ML-DFT (r2SCAN) predicts that Li₂NiGe (100) (F4̄3m, No. 216) has an E_surf of 1.08 J/m².